Surrogate-model predictions for known or invented materials.

Formula; Functional; Remark; Result
a-Sb16Te27Se57; ML-r²SCAN+D3; a learned potential made the glass; estimated band gap excluding tail states 0.99 eV
amorphous Si76Sc24 oxynitride with 38% N; ML-HSE06; a learned potential made the glass; estimated Eg including tail states 4.20 eV
amorphous 94.7SiO2·5.3Sc2O3; ML-r2SCAN; a learned potential made the glass; estimated Eg including tail states 4.82 eV
a-Ge29Si8Se63; ML-HSE06; a learned potential made the glass; estimated band gap excluding tail states 2.23 eV
a-Sb29Te71; ML-r²SCAN+D3; a learned potential made the glass; estimated band gap excluding tail states 0.85 eV
amorphous 69.5MgO·19.8Al2O3·10.8TiO2; ML-r2SCAN; a learned potential made the glass; estimated Eg including tail states 3.44 eV
a-Si8As17Te59Se16; ML-r²SCAN+D3; a learned potential made the glass; estimated band gap excluding tail states 1.12 eV
a-Ga22Si13Te65; ML-r²SCAN+D3; a learned potential made the glass; estimated band gap excluding tail states 1.21 eV
amorphous Si85Y10Ta5 oxynitride with 10% N; ML-r2SCAN; a learned potential made the glass; estimated Eg including tail states 3.63 eV
amorphous Al61As39 oxynitride with 39% N; ML-r2SCAN; a learned potential made the glass; estimated Eg including tail states 2.71 eV
amorphous As58Ge19Te20Se3; ML-r²SCAN+D3; a learned potential made the glass; estimated band gap excluding tail states 1.17 eV
a-Ge19As52Te29; ML-HSE06; a learned potential made the glass; estimated band gap excluding tail states 1.45 eV
a-Si30Se70; ML-r²SCAN+D3; a learned potential made the glass; estimated band gap excluding tail states 2.34 eV
a-Ga11Ge15Si16Te58; ML-HSE06; a learned potential made the glass; estimated band gap excluding tail states 1.56 eV
amorphous Sb23Si16Ga61; ML-r²SCAN+D3; a learned potential made the glass; estimated band gap excluding tail states 1.45 eV
amorphous 69.3SiO2·20.3Sc2O3·10.5Al2O3; ML-r2SCAN; a learned potential made the glass; estimated Eg including tail states 4.30 eV
amorphous 53.5SiO2·30.2MgO·9.3Y2O3·7Al2O3; ML-HSE06; a learned potential made the glass; estimated Eg including tail states 5.58 eV
amorphous Sr51Al24Si19Y6 oxide; ML-r2SCAN; a learned potential made the glass; estimated Eg including tail states 3.87 eV
a-Y0.41Ge0.37Al0.17Ti0.05O1.041N0.446; ML-HSE06; a learned potential made the glass; estimated Eg including tail states 3.81 eV
amorphous 53.2SiO2·40.4MgO·6.4Al2O3; ML-r2SCAN; a learned potential made the glass; estimated Eg including tail states 4.29 eV
amorphous 36.8Y2O3·44.1SiO2·10.3Ta2O5·8.8TiO2; ML-HSE06; a learned potential made the glass; estimated Eg including tail states 4.90 eV
amorphous 92.5GeO2·7.5Y2O3; ML-r2SCAN; a learned potential made the glass; estimated Eg including tail states 3.65 eV
a-Y0.41Si0.39Ta0.2O1.069N0.551; ML-r2SCAN; a learned potential made the glass; estimated Eg including tail states 2.98 eV
amorphous 66Ga2O3·34La2O3; ML-HSE06; a learned potential made the glass; estimated Eg including tail states 4.61 eV